Machine-learning estimates, not calculations

Formula; Space group; Case; Functional; Result
sinoite (disilicon dinitride oxide); -; Na(Si)–N(i) complex; surrogate HSE06; binding energy (positive if they attract) (Na_Si(0) + N_i(0) → Na_Si–N_i(0)) 2.87 eV
WS2; P63/mmc; Ca migration by the interstitial mechanism, bulk 2H, charge +2; ML-predicted HSE06; migration barrier 1.41 eV